Values estimated by a neural network for materials that may not exist (not simulated directly):

Na2CN2 (I4/mmm) | ML-r2SCAN shifted to the HSE06 gap | estimated excess of the optical onset over the energy gap 1.117 eV
K3Sn2PbCl11 (P-4m2) | ML-r2SCAN+rVV10 shifted to the HSE06 gap | estimated excess of the optical onset over the energy gap 0.095 eV
CH4N8O4 (Pc) | ML-r2SCAN shifted to the HSE06 gap | estimated excess of the optical onset over the energy gap 0.049 eV
Rb2SiTe3 (P2/c) | ML-r2SCAN+rVV10 shifted to the HSE06 gap | estimated excess of the optical onset over the energy gap 0.281 eV